antimony telluride (0001) grown on barium oxide (100); ML-r2SCAN+rVV10 with HSE06 band edges; VBO (Sb2Te3 − BaO): 0.40 eV
a-Zr41Co14C14H31 (ρ = 2.202 g/cm³); ML-DFT (r2SCAN) (remark: a learned potential made the glass); total dielectric constant (electronic + ionic): 17.1
NaSbTeSe (R3m, rhombohedral); ML-hybrid DFT (HSE06); estimated Eg: 1.27 eV
bismuth oxyiodide monolayer/graphite interface; ML-r2SCAN+rVV10; rigid work of separation: 0.26 J/m^2